{"compound": "K₃RbAu₆S₅", "space_group": "P31m, trigonal", "method": "ML-r²SCAN + spin-orbit coupling", "spin splitting of the valence band [meV]": 0.05}
{"compound": "AgLiZrS₃", "space_group": "Pnma, orthorhombic", "method": "ML-r²SCAN + spin-orbit coupling", "spin splitting of the valence band [meV]": 0.00}